Learned estimates of DFT results for materials that may not exist (not calculations)

Formula & Theory & Remark & Result \\
\hline
Cd0.25Mg0.75S0.9375Se0.0625/Al0.625Ga0.375As on AlAs0.875P0.125(001) & ML-HSE06 with spin–orbit coupling & this method failed a lab check & CBO (Al$_{0.625}$Ga$_{0.375}$As − Cd$_{0.25}$Mg$_{0.75}$S$_{0.9375}$Se$_{0.0625}$) 0.3 eV \\
AlAs/Al$_{0.1875}$Ga$_{0.8125}$Sb heterojunction, strained to GaSb (110) & ML-HSE06 with spin–orbit coupling & this method failed a lab check & CBO (Al$_{0.1875}$Ga$_{0.8125}$Sb − AlAs) 0.4 eV \\
Zn$_{0.6875}$Cd$_{0.3125}$Se/Hg$_{0.6875}$Zn$_{0.3125}$S$_{0.75}$Se$_{0.25}$ heterojunction, strained to Zn$_{0.875}$Cd$_{0.125}$Se (001) & ML-HSE06 with spin–orbit coupling & this method failed a lab check & CBO (Hg$_{0.6875}$Zn$_{0.3125}$S$_{0.75}$Se$_{0.25}$ − Zn$_{0.6875}$Cd$_{0.3125}$Se) -1.0 eV \\
Si$_{0.15625}$Ge$_{0.84375}$/ZnSe$_{0.6875}$Te$_{0.3125}$ heterojunction, strained to GaAs (110) & ML-HSE06 with spin–orbit coupling & this method failed a lab check & CBO (ZnSe$_{0.6875}$Te$_{0.3125}$ − Si$_{0.15625}$Ge$_{0.84375}$) 0.2 eV \\
In0.5Al0.0625Ga0.4375As/In0.5Ga0.5As0.9375P0.0625 on InP(001) & ML-HSE06 with spin–orbit coupling & this method failed a lab check & CBO (In$_{0.5}$Ga$_{0.5}$As$_{0.9375}$P$_{0.0625}$ − In$_{0.5}$Al$_{0.0625}$Ga$_{0.4375}$As) 0.0 eV \\
GaAs/Al$_{0.75}$Ga$_{0.25}$As heterojunction, strained to InP (001) & ML-HSE06 with spin–orbit coupling & this method failed a lab check & CBO (Al$_{0.75}$Ga$_{0.25}$As − GaAs) 0.5 eV \\
Si$_{0.4375}$Ge$_{0.5625}$/In$_{0.1875}$Al$_{0.25}$Ga$_{0.5625}$As heterojunction, strained to Al$_{0.3125}$Ga$_{0.6875}$As (110) & ML-HSE06 with spin–orbit coupling & this method failed a lab check & CBO (In$_{0.1875}$Al$_{0.25}$Ga$_{0.5625}$As − Si$_{0.4375}$Ge$_{0.5625}$) 0.2 eV \\
Al$_{0.625}$Ga$_{0.375}$P/Al$_{0.3125}$Ga$_{0.6875}$P heterojunction, strained to ZnS (001) & ML-HSE06 with spin–orbit coupling & this method failed a lab check & CBO (Al$_{0.3125}$Ga$_{0.6875}$P − Al$_{0.625}$Ga$_{0.375}$P) 0.2 eV \\
Si$_{0.71875}$Ge$_{0.28125}$/Si$_{0.03125}$Ge$_{0.96875}$ heterojunction, strained to Si$_{0.75}$Ge$_{0.25}$ (001) & ML-HSE06 with spin–orbit coupling & this method failed a lab check & CBO (Si$_{0.03125}$Ge$_{0.96875}$ − Si$_{0.71875}$Ge$_{0.28125}$) 0.3 eV \\
In$_{0.9375}$Ga$_{0.0625}$As/In$_{0.6875}$Ga$_{0.3125}$As$_{0.75}$Sb$_{0.25}$ heterojunction, strained to AlAs$_{0.4375}$Sb$_{0.5625}$ (001) & ML-HSE06 with spin–orbit coupling & this method failed a lab check & CBO (In$_{0.6875}$Ga$_{0.3125}$As$_{0.75}$Sb$_{0.25}$ − In$_{0.9375}$Ga$_{0.0625}$As) 0.1 eV \\
Si0.65625Ge0.34375/Sn on GaP0.5625Sb0.4375(001) & ML-HSE06 with spin–orbit coupling & this method failed a lab check & CBO (Sn − Si$_{0.65625}$Ge$_{0.34375}$) 0.5 eV \\
In$_{0.1875}$Al$_{0.6875}$Ga$_{0.125}$N/ZnO heterojunction, strained to AlN (10$\bar{1}$0) & ML-HSE06 with spin–orbit coupling & this method failed a lab check & CBO (ZnO − In$_{0.1875}$Al$_{0.6875}$Ga$_{0.125}$N) -0.6 eV \\